Estimates, from a fitted model

For each compound: ML-estimated volume per atom [Å³]; ML-estimated enthalpy of formation from the elements [eV/atom]
Au3CeGa7 | 18.4 -0.40
In3Rh7 | 15.4 -0.26
H8O16Pr2S3 | 10.8 -1.9
NiSe2Ta | 18.4 -0.73
BaCa2O7Sn2 (I4/mmm) | 13.8 -2.7
Cd5Ge3Yb8 | 26 -0.57
Fe6O15Sr3Tl2 | 12.2 -1.9
AlDy3Y | 29 -0.24